Estimated by a model fitted to DFT

hexagonal Ti(0001)/scheelite-type CaZnF4(101) stack; ML-predicted r2SCAN+rVV10 (remark: this method failed a lab check: work of separation); work of separation: 2.8 J m⁻²
cubic Xe(100)/tetragonal Ag2BaGeS4(001) stack; ML-predicted r2SCAN+rVV10; work of separation: 0.2 J m⁻²
tetragonal BaNb4O6(100)/tetragonal AcOCl(001) stack; ML-predicted r2SCAN+rVV10 (remark: this method failed a lab check: work of separation); work of separation: 0.7 J m⁻²
film of Al3Sc(111) on MoC(10−11); ML-predicted r2SCAN+rVV10 (remark: this method has passed no lab check, and failed one on pairs that react); work of separation: 3.3 J m⁻²
bcc V(110)/chalcopyrite CuInTe2(110) stack; ML-predicted r2SCAN+rVV10 (remark: this method failed a lab check: work of separation); work of separation: 2.2 J m⁻²
trigonal NiTe2(0001)/tetragonal BaTiO3(100) stack; ML-predicted r2SCAN+rVV10 (remark: this method failed a lab check: work of separation); work of separation: 0.5 J m⁻²
cubic MnO(100)/cubic LiBr(100) stack; ML-predicted r2SCAN+rVV10; work of separation: 0.4 J m⁻²
hexagonal Ti(10-11)/tetragonal ScVO4(101) stack; ML-predicted r2SCAN+rVV10 (remark: this method failed a lab check: work of separation); work of separation: 3.7 J m⁻²